Machine-learning estimates, not calculations

monoclinic HfO2, H_i defect directly beside the As_O substitutional defect / ML-predicted HSE06 (remark: shallow levels aren't counted) / charge transition level (+6/+4) below the conduction band minimum: 4.26 eV